compound  space group  case  functional  surface energy γ [J/m^2]
Sc4ON3  Pm-3m  (100) surface  ML-r2SCAN  1.39
monoclinic WThBaN4  No. 11  (001) slab  ML-r2SCAN  0.55